Machine-learning estimates for possibly hypothetical materials (not calculations)

1. Pt(Hg) alloy at 550 K: ML-r²SCAN grain-boundary segregation free energy ΔG_seg -0.3 eV
2. S in Ti at 700 K: ML-r²SCAN grain-boundary segregation free energy ΔG_seg -0.5 eV
3. Ir in Al at 400 K: ML-r²SCAN grain-boundary segregation free energy ΔG_seg -0.6 eV
4. As in Ni at 750 K: ML-r²SCAN grain-boundary segregation free energy ΔG_seg -0.6 eV
5. Cu(F) alloy at 850 K: ML-r²SCAN grain-boundary segregation free energy ΔG_seg -0.9 eV
6. B in Ta at 600 K: ML-r²SCAN grain-boundary segregation free energy ΔG_seg -2.6 eV
7. N in Ni at 700 K: ML-r²SCAN grain-boundary segregation free energy ΔG_seg -0.8 eV
8. Br in Ni at 650 K: ML-r²SCAN grain-boundary segregation free energy ΔG_seg -1.3 eV
9. Pd in Co at 600 K: ML-r²SCAN grain-boundary segregation free energy ΔG_seg -0.3 eV
10. Ag(Na) alloy at 800 K: ML-r²SCAN grain-boundary segregation free energy ΔG_seg -0.2 eV
11. Ta(Zr) alloy at 500 K: ML-r²SCAN grain-boundary segregation free energy ΔG_seg -0.5 eV
12. Pd(Ga) alloy at 500 K: ML-r²SCAN grain-boundary segregation free energy ΔG_seg -0.3 eV
13. Ti in Cu at 400 K: ML-r²SCAN grain-boundary segregation free energy ΔG_seg -0.5 eV
14. Ti(Zr) alloy at 750 K: ML-r²SCAN grain-boundary segregation free energy ΔG_seg -0.2 eV
15. Co(Fe) alloy at 650 K: ML-r²SCAN grain-boundary segregation free energy ΔG_seg -0.2 eV
16. In in Ir at 650 K: ML-r²SCAN grain-boundary segregation free energy ΔG_seg -0.8 eV
17. Zn in W at 500 K: ML-r²SCAN grain-boundary segregation free energy ΔG_seg -0.9 eV
18. Cu(As) alloy at 650 K: ML-r²SCAN grain-boundary segregation free energy ΔG_seg -0.6 eV
19. Cr in Au at 600 K: ML-r²SCAN grain-boundary segregation free energy ΔG_seg -0.1 eV
20. Mn in Ag at 400 K: ML-r²SCAN grain-boundary segregation free energy ΔG_seg 0.0 eV
21. Ni(F) alloy at 750 K: ML-r²SCAN grain-boundary segregation free energy ΔG_seg -1.4 eV
22. W(Bi) alloy at 900 K: ML-r²SCAN grain-boundary segregation free energy ΔG_seg -2.3 eV
23. Pt(P) alloy at 400 K: ML-r²SCAN grain-boundary segregation free energy ΔG_seg -1.5 eV
24. Ni(Mo) alloy at 550 K: ML-r²SCAN grain-boundary segregation free energy ΔG_seg -0.3 eV